Formula  Symmetry  Theory  Electronic permittivity
KMgClO4·H2O  #31  ML-r2SCAN  2.3